Machine-learning estimates, not calculations

surrogate r2SCAN+rVV10 run on trigonal AgScSe2(0001) with a hexagonal MoSe2(0001) overlayer finished: separation work = 0.59 J m⁻²
surrogate r2SCAN+rVV10 run on monoclinic Al2O3(100) with an orthorhombic SrNbO3(010) overlayer (remark: this method failed a lab check: work of separation) finished: separation work = 1.83 J m⁻²
surrogate r2SCAN+rVV10 run on orthorhombic Ta3I7(001) with an orthorhombic CdP2(100) overlayer finished: separation work = 0.29 J m⁻²
surrogate r2SCAN+rVV10 run on Fm-3m PtIn2(110) on I41/amd TiO2(101) (remark: this method failed a lab check: work of separation) finished: separation work = 0.58 J m⁻²
surrogate r2SCAN+rVV10 run on orthorhombic ScAlN2(010) [wurtzite (10-10)] with a tetragonal HfSiO4(100) overlayer finished: separation work = 1.41 J m⁻²
surrogate r2SCAN+rVV10 run on rhombohedral BiAlO3(11-20) with a hexagonal Ti2InN(0001) overlayer (remark: this method failed a lab check: work of separation) finished: separation work = 4.37 J m⁻²
surrogate r2SCAN+rVV10 run on P4/mbm V3B2(110) on Pm-3m HfRu(111) finished: separation work = 4.84 J m⁻²
surrogate r2SCAN+rVV10 run on hexagonal BN(0001) with a tetragonal CuAl2(110) overlayer (remark: this method failed a lab check: work of separation) finished: separation work = 0.47 J m⁻²